compound  symmetry  system  theory  formation energy of a close antisite pair [eV]
WLu2O6  No. 41  Lu and W on each other's sites, charge: 0  ML-r2SCAN meta-GGA  2.71
BiCdScSm  No. 147  Cd and Bi on each other's sites, charge: 0  ML-r2SCAN meta-GGA  1.04
Al12Zr4Y3  No. 150  Zr and Al on each other's sites, charge: 0  ML-r2SCAN meta-GGA  1.75
Zr8ON2  No. 12  N and O on each other's sites, charge: 0  ML-r2SCAN meta-GGA  0.00
VGaMg2N4  No. 31  Ga and Mg on each other's sites, charge: 0  ML-r2SCAN meta-GGA  0.34
Sc6Mn2Ba3O16  No. 2  Sc and Mn on each other's sites, charge: 0  ML-r2SCAN meta-GGA  0.98
Ca2CuO3  Immm  Ca and Cu on each other's sites, charge: 0  ML-r2SCAN meta-GGA  3.50
GaIn7AlB7As16  No. 216  Ga and In on each other's sites, charge: 0  ML-r2SCAN+rVV10  -0.26
HfSr6O8  No. 225  Sr and Hf on each other's sites, charge: 0  ML-r2SCAN meta-GGA  2.59
GaPtTa  No. 189  Ga and Pt on each other's sites, charge: 0  ML-r2SCAN meta-GGA  1.36
CaAg2Na2Cl6  No. 12  Cl and Na on each other's sites, charge: 0  ML-r2SCAN+rVV10  2.58
Rh4Mg8B  No. 227  Mg and Rh on each other's sites, charge: 0  ML-r2SCAN meta-GGA  2.10
LuB3  No. 38  B and Lu on each other's sites, charge: 0  ML-r2SCAN meta-GGA  10.12
ZnYBa2  No. 123  Y and Ba on each other's sites, charge: 0  ML-r2SCAN meta-GGA  0.40
Al3PtY  No. 76  Al and Pt on each other's sites, charge: 0  ML-r2SCAN meta-GGA  1.25
SnGa2Fe  No. 2  Sn and Ga on each other's sites, charge: 0  ML-r2SCAN meta-GGA  0.31
RuPbLa4  No. 216  La and Pb on each other's sites, charge: 0  ML-r2SCAN meta-GGA  1.31
NbZrSb  No. 62  Zr and Nb on each other's sites, charge: 0  ML-r2SCAN meta-GGA  0.64
Pr6GeBi2Te4Se2  No. 12  Ge and Pr on each other's sites, charge: 0  ML-r2SCAN+rVV10  4.65
NbY3O7  No. 2  Nb and Y on each other's sites, charge: 0  ML-r2SCAN meta-GGA  1.44
In2CuNaS4  No. 82  Na and Cu on each other's sites, charge: 0  ML-r2SCAN meta-GGA  0.16
Ga4GeO8  C2/m  Ga and Ge on each other's sites, charge: 0  ML-r2SCAN meta-GGA  0.30
Au7Cr  No. 225  Cr and Au on each other's sites, charge: 0  ML-r2SCAN meta-GGA  0.28
Rh3Ta2YBa3O14  No. 167  Ba and Y on each other's sites, charge: 0  ML-r2SCAN meta-GGA  2.39